# Surrogate-model predictions for known or invented materials (not simulated directly)

[ML-r2SCAN] rhombohedral Hg2Zr3S8 (space group R-3m): distance to the next valence band = 0.01 eV
[ML-r2SCAN+rVV10] orthorhombic Sr2LaGaS5 (space group Cmc21): distance to the next valence band = 0.00 eV
[ML-r2SCAN+rVV10] monoclinic K2Ag2ThSe4 (space group C2/m): distance to the next valence band = 0.38 eV
[ML-r2SCAN] monoclinic Lu2CdGePdF12 (space group Pc): distance to the next valence band = 0.02 eV
[ML-r2SCAN] monoclinic Ba2ScPaO6 (space group P21/c): distance to the next valence band = 0.00 eV
[ML-r2SCAN+rVV10] orthorhombic Rb3GaAs2 (space group Ibam): distance to the next valence band = 0.04 eV
[ML-r2SCAN+rVV10] CsSr2Br5 (space group P21): distance to the next valence band = 0.00 eV
[ML-r2SCAN+rVV10] Rb2Li2TiSe4 (space group P42/mcm): distance to the next valence band = 0.08 eV
[ML-r2SCAN+rVV10] orthorhombic RbBePS4 (space group Pnma): distance to the next valence band = 0.01 eV
[ML-r2SCAN+rVV10] orthorhombic C22H26O6S (space group Amm2): distance to the next valence band = 0.08 eV
[ML-r2SCAN] trigonal Fr3PbCd2F9 (space group P-3m1): distance to the next valence band = 1.57 eV
[ML-r2SCAN] monoclinic Rb4K2Be2Se5 (space group C2/m): distance to the next valence band = 0.01 eV
[ML-r2SCAN] cubic Sr2PdMoO6 (space group Fm-3m): distance to the next valence band = 0.01 eV
[ML-r2SCAN+rVV10] cubic Ag2PdBr6 (space group Fm-3m): distance to the next valence band = 0.00 eV
[ML-r2SCAN] KSr3Cu(AsO4)3 (space group C2/c): distance to the next valence band = 0.12 eV
[ML-r2SCAN+rVV10] triclinic Si12H12ClCuN4O4Te4 (space group P-1): distance to the next valence band = 0.13 eV
[ML-r2SCAN+rVV10] triclinic C8H9OsCl2As (space group P-1): distance to the next valence band = 0.01 eV
[ML-r2SCAN] monoclinic Zr2RuPtSn2 (space group Pm): distance to the next valence band = 0.00 eV
[ML-r2SCAN] monoclinic RaTm6Ti7O24 (space group P21/m): distance to the next valence band = 0.00 eV
[ML-r2SCAN] hexagonal Ba3InN3 (space group P63/m): distance to the next valence band = 0.01 eV
[ML-r2SCAN+rVV10] monoclinic SrCa2PbCl8 (space group P2/m): distance to the next valence band = 0.51 eV
[ML-r2SCAN+rVV10] tetragonal Cs2BaMgN2 (space group P-4m2): distance to the next valence band = 0.04 eV
[ML-r2SCAN+rVV10] K6Na2YSn3Cl23 (space group P-1): distance to the next valence band = 0.00 eV
[ML-r2SCAN+rVV10] orthorhombic SrIn2Te2Se2 (space group Cccm): distance to the next valence band = 0.02 eV
[ML-r2SCAN+rVV10] triclinic C22H29CaO4 (space group P1): distance to the next valence band = 0.45 eV
[ML-r2SCAN+rVV10] S12H18N2O2 (space group P21/c): distance to the next valence band = 0.00 eV
[ML-r2SCAN+rVV10] Cs3Cd2Cl7 (space group I4/mmm): distance to the next valence band = 0.00 eV
[ML-r2SCAN+rVV10] orthorhombic Rb2LiInP2 (space group Ibam): distance to the next valence band = 0.09 eV
[ML-r2SCAN+rVV10] cubic ordered Ba0.25Sr0.75O (space group Pm-3m): distance to the next valence band = 0.00 eV
[ML-r2SCAN+rVV10] monoclinic SnSb2O7 (space group C2/c): distance to the next valence band = 0.02 eV
[ML-r2SCAN] orthorhombic Si3Ge3As5Pd (space group P212121): distance to the next valence band = 0.01 eV
[ML-r2SCAN] monoclinic Li11GeP5 (space group Cm): distance to the next valence band = 0.09 eV